Learned estimates of DFT results for known or invented materials (not first-principles results):

Calculations on CsSc2NpO6 [P21/c] with ML-HSE06 yield an estimated E_gap with SO coupling of 3.0 eV.
With ML-r2SCAN, we obtain for hexagonal Ta4Rh3Fe9 [P-6m2] an estimated E_gap with SO coupling of 0.0 eV.